Estimates, from a fitted model

Columns: ML-estimated Debye temperature [K]; ML-estimated highest phonon frequency [THz]; ML-estimated polycrystalline bulk modulus [GPa]; ML-estimated volume per atom [Å³]; ML-estimated formation enthalpy [eV per atom]
Rb3Y20 is 188 4.78 28.2 37 -0.02
InPd2Ta is 204 5.00 166 16.4 -0.44
Bi4Ga4Tb3 is 191 5.25 61 26 -0.62
Bi2Eu is 140 3.34 42.9 32 -0.75
Eu3Ir4Sn13 is 220 5.90 86 23 -0.53
Ca0.98Gd0.02SiMn (P4/nmm, #129) is 385 9.70 60 21 -0.47
Na0.95K0.05F is 474 8.40 46.5 12.9 -2.98
Mg2Pb2S is 178 8.65 43.4 25 -0.55
CNbOsV is 454 18.8 282 12.6 -0.45
Zn0.2315Cd0.6945Al0.066Te1.008 is 174 7.65 43.1 32 -0.52
BP0.6Sb0.4 is 659 23.5 147 14.0 -0.20
Al2N3Na12O12P3 is 486 36.0 59 12.6 -2.11
Yb0.1Sm0.9InCu2 is 263 5.92 82 18.7 -0.37
Al2Pt2Sr is 238 9.40 105 19.6 -0.96
Be13Pt is 826 25.1 144 8.4 -0.18
ReSi3 is 607 13.8 193 13.4 -0.27